Compound; Space group; Functional; Result
CaIrAl₃Ga; No. 51; ML-r2SCAN; volumetric mass density 5.75 g/cm^3
Mg₃FeGe₉Si₅; No. 189; ML-r2SCAN; C_abs/V of a small sphere in water (700–1350 nm) 3.18 μm²/μm³